amorphous Hf49Sc25Al16Si10 oxynitride with 50% N; ML-r2SCAN+rVV10 (remark: a learned potential made the glass); Young's modulus 159 GPa
La3ScAl2Ru2 (P21/m); ML-r2SCAN+rVV10; estimated band gap 0.0 eV